Rough figures, taken from calculations and perturbed at random

{"formula": "low quartz (SiO2)", "case": "F_i-Al_Si complex", "xc": "approximate DFT-HSE06", "remark": "Al_Si–F_i(0) can rearrange into a lower defect; Al_Si–F_i can rearrange into a lower defect", "transition level above valence band (0/-1) [eV]": 2.34}
{"formula": "4H-SiC", "sg": "P6_3mc, no. 186", "case": "P_Si-P_C complex", "xc": "approximate DFT-HSE06", "binding energy (positive if they attract) (P_C(+1) + P_Si(+1) + 2 e⁻ → P_C–P_Si(0)) [eV]": 1.22}
{"formula": "β-Si3N4", "case": "V_N-B_Si complex", "xc": "approximate DFT-HSE06", "remark": "B_Si–v_N(-2) has rearranged away from the named sites", "transition level above valence band (0/-2) [eV]": 4.21}
{"formula": "monoclinic ZrO2", "sg": "P21/c", "case": "Nb on Zr's site next to interstitial F", "xc": "approximate DFT-HSE06", "remark": "Nb_Zr–F_i(+2) can rearrange into a lower defect; Nb_Zr–F_i(+2) is lower with its parts further apart; Nb_Zr–F_i can rearrange into a lower defect; the host may rearrange around Nb_Zr–F_i(+2); F_i(+1) can rearrange into a lower defect; F_i can rearrange into a lower defect", "binding energy (positive if they attract) (Nb_Zr(+1) + F_i(+1) → Nb_Zr–F_i(+2)) [eV]": -0.01}
{"formula": "InGaAs2", "sg": "P-4m2", "case": "Fe migration by the interstitial mechanism, ordered zinc-blende, charge +2, unpaired electrons: 4", "xc": "approximate DFT-r2SCAN", "remark": "The search reached its limit of time before it had tried every likely hop, so a lower path is likelier than usual", "migration barrier (within the (0 0 1) plane) [eV]": 0.62}
{"formula": "copper oxide (Cu2O)", "sg": "Pn-3m, no. 224", "case": "V_O-N_O complex", "xc": "approximate DFT-HSE06", "binding energy (positive if they attract) (N_O(0) + v_O(0) → N_O–v_O(0)) [eV]": 0.33}
{"formula": "Si2N2O", "sg": "Cmc2_1, no. 36", "case": "Cu_i migration, orthorhombic, singly positive", "xc": "approximate DFT-r2SCAN", "migration barrier (along [0 0 1]) [eV]": 0.37}
{"formula": "cubic Sc2O3", "case": "V_Sc-Zr_Sc complex", "xc": "approximate DFT-HSE06", "remark": "at or just beyond a band edge in HSE06", "transition level above valence band (-2/-4) [eV]": 6.31}
{"formula": "alpha-Al2O3", "case": "O_i-C_Al complex", "xc": "approximate DFT-HSE06", "remark": "the host may rearrange around C_Al–O_i(+3); the host may rearrange around O_i(+2)", "binding energy (positive if they attract) (Fermi level at the valence band's top) [eV]": 0.98}
{"formula": "2H-MoS2", "case": "V_S-Cl_S complex", "xc": "approximate DFT-HSE06", "binding energy (positive if they attract) (Cl_S(0) + v_S(-1) → Cl_S–v_S(-1)) [eV]": 0.42}
{"formula": "monoclinic HfO2", "sg": "P21/c", "case": "Y on Hf's site next to interstitial F", "xc": "approximate DFT-HSE06", "remark": "Y_Hf–F_i(+1) can rearrange into a lower defect; Y_Hf–F_i(+1) is lower with its parts further apart; the host may rearrange around Y_Hf–F_i(+1); a lower state of Y_Hf–F_i(+1) may be missing; Y_Hf–F_i can rearrange into a lower defect; F_i(+1) can rearrange into a lower defect; F_i can rearrange into a lower defect", "binding energy (positive if they attract) (Y_Hf(0) + F_i(+1) → Y_Hf–F_i(+1)) [eV]": 0.85}
{"formula": "BN", "sg": "P63/mmc", "case": "S migration by the interstitial mechanism, hexagonal, charge -2", "xc": "approximate DFT-HSE06", "migration barrier (within the (0 0 1) plane) [eV]": 0.77}
{"formula": "CoSi2", "sg": "Fm-3m", "case": "In migration by the vacancy mechanism, fluorite-type, on Co's site, paired with a vacancy of Co", "xc": "approximate DFT-r2SCAN", "migration barrier (in all three dimensions) [eV]": 3.27}
{"formula": "GeO2", "sg": "P4_2/mnm, no. 136", "case": "diffusion of germanium-site lanthanum via germanium vacancies, rutile, net charge -5", "xc": "approximate DFT-HSE06", "migration barrier (along [0 0 1]) [eV]": 3.27}
{"formula": "zinc-blende GaAs", "sg": "F-43m", "case": "As on Ga's site next to S on As's site", "xc": "approximate DFT-HSE06", "binding energy (positive if they attract) (Fermi level at the valence band's top) [eV]": -0.52}
{"formula": "nickel silicide (NiSi2)", "sg": "Fm-3m, no. 225", "case": "diffusion of nickel-site magnesium via nickel vacancies, fluorite-type", "xc": "approximate DFT-r2SCAN", "remark": "In r2SCAN the search met a form with two or more host atoms on other elements' sites, 2.6 eV under the path's top; The r2SCAN search in 96 sites also met a path whose top is at only about 3.5 eV", "migration barrier (in all three dimensions) [eV]": 4.24}
{"formula": "rhombohedral perovskite LaAlO3", "case": "H_i-V_Al complex", "xc": "approximate DFT-HSE06", "remark": "the host may rearrange around v_Al–H_i(0)", "transition level above valence band (0/-2) [eV]": 0.69}
{"formula": "wurtzite GaN", "case": "Sc_Ga-As_N complex", "xc": "approximate DFT-HSE06", "binding energy (positive if they attract) (between neutral defects) [eV]": -0.4}
{"formula": "β-Ga2O3", "sg": "C2/m, no. 12", "case": "Ca_Ga-Be_Ga complex", "xc": "approximate DFT-HSE06", "remark": "the host may rearrange around Be_Ga–Ca_Ga(+1)", "binding energy (positive if they attract) (Be_Ga(+1) + Ca_Ga(0) → Be_Ga–Ca_Ga(+1)) [eV]": 1.23}
{"formula": "diamond-cubic Ge", "case": "O_i-V_Ge complex", "xc": "approximate DFT-HSE06", "binding energy (positive if they attract) (Fermi level at the conduction band's bottom) [eV]": 1.19}
{"formula": "zinc-blende ZnSe", "sg": "F-43m, no. 216", "case": "V_Zn-V_Se complex", "xc": "approximate DFT-HSE06", "binding energy (positive if they attract) (v_Se(+2) + v_Zn(-2) → v_Se–v_Zn(0)) [eV]": 2.71}
{"formula": "cubic Y2O3", "sg": "Ia-3", "case": "Ge on Y's site next to interstitial O", "xc": "approximate DFT-HSE06", "binding energy (positive if they attract) (Ge_Y(+1) + O_i(0) → Ge_Y–O_i(+1)) [eV]": 0.67}
{"formula": "c-BAs", "case": "Si_As-Be_B complex", "xc": "approximate DFT-HSE06", "binding energy (positive if they attract) (Be_B(-1) + Si_As(-1) + h⁺ → Be_B–Si_As(-1)) [eV]": -0.33}
{"formula": "ordered Hf0.5Zr0.5O2", "sg": "Pc, no. 7", "case": "Si_Hf-F_O complex, long-range-ordered alloy", "xc": "approximate DFT-HSE06", "binding energy (positive if they attract) (F_O(+1) + Si_Hf(0) → F_O–Si_Hf(+1)) [eV]": 1.3}